Within ML-r2SCAN+rVV10 with HSE06 band edges, Mo(110) on GaPO4(01−12) (berlinite structure) is found to have an n-type barrier height of 2.47 eV. SrGd2S2F4 (I4/mmm) was studied in ML-r²SCAN, where its electron effective mass equals 0.59 m₀. K6MnF12 (R-3) was studied in ML-HSE, where its estimated bandgap energy equals 0.88 eV. a Ti2Os4CrSb(112) slab (P4/mmm) was studied in ML-r²SCAN, where its work function equals 4.55 eV. the Ti2CCl2/monolayer WSSe (S side down) junction was studied in ML-r2SCAN+rVV10, where its rigid work of separation equals 0.29 J m-2. Within ML-r²SCAN, a RhOs(10-10) slab (P-6m2) is found to have a surface formation energy of 2.85 J m-2. Within ML-r²SCAN, amorphous Si-La-Sc-Li-O (cation ratio Si:La:Sc:Li = 39:22:21:18) (remark: a learned potential made the glass) is found to have an estimated E_gap (incl. tail states) of 4.36 eV. Within ML-r2SCAN+rVV10 with HSE06 band edges, an I4/mmm Sr2TiO4(001)/C2/m HgCdO2(010) heterostructure is found to have a valence band offset (film relative to the substrate) of 0.12 eV. Within ML-r2SCAN with HSE06's shift, amorphous Ti56Nb25Ni19 oxide (remark: a learned potential made the glass; this method failed a lab check) is found to have an estimated band gap energy by the Tauc method of 4.00 eV. Within ML-r²SCAN, NbV9Ge4Pt (P4_2/mmc) is found to have a K0 of 183 GPa. Rb2Fe2Te7 (C2/c) was studied in ML-r2SCAN+rVV10, where its effective mass of a hole (m*h) equals 2.32 m₀. a Sr0.5Pb0.5HfO3/Y0.5Bi0.5ScO3 heterostructure on BaTiO3(001) was studied in an ML model of a dielectric-dependent hybrid+SOC (remark: this method failed a lab check), where its valence band offset (first layer relative to the second layer) equals -0.16 eV. Within ML-r2SCAN+rVV10, Ru3Si3Cl2 (C2/m) is found to have a modulus of rigidity (G) of 44.3 GPa. Ni(001) bonded to Ta3N5(110) was studied in ML-r2SCAN+rVV10 with HSE06 band edges, where its n-type barrier height equals 0.52 eV. Y2Zr2NbSi4 (P4/mmm) was studied in ML-r²SCAN, where its K0 equals 117 GPa. Within ML-r²SCAN, In3YN4 (Cm) (calculated at 300 K) is found to have a monoisotopic lattice thermal conductivity of 48 W/mK. Within ML-r2SCAN+rVV10, monolayer PbI2 on NbN(100) is found to have a rigid work of separation of 1.02 J m-2. monolayer SnSe on Zn(10-10) was studied in ML-r2SCAN+rVV10, where its rigid work of separation equals 0.57 J m-2. Within ML-r2SCAN on a learned potential's paths, vanadium vacancy migration in TiV2 (Fddd) (path: the easiest) is found to have an activation barrier for hopping of 0.46 eV. Within ML-r2SCAN+D3, amorphous Se-As (17 at.% As, balance Se) (remark: a learned potential made the glass) is found to have an estimated Eg excluding tail states of 1.61 eV. Within ML-r2SCAN with HSE06 band edges, a Cr atom occupying a Zn lattice site (Cr_{Zn}) in Lu2Zn2O5 (P4_2/m) (optimal growth conditions for forming the defect) (remark: further charges may be stable) is found to have a defect formation energy at mid-gap of 0.05 eV. Fddd BaAu2P4(001) on Fd-3m Si(110), fit 4 was studied in ML-r2SCAN+rVV10 (remark: this method failed a lab check), where its work of separation equals 1.92 J m-2. Within ML-r²SCAN, Zn3(ScO3)2 (C2/c) is found to have a static εr of 14.7. Within ML-r2SCAN+rVV10, a Mg(BF4)2(110) slab (C2/c) (from the bulk band edges) is found to have an ionisation energy of 10.87 eV.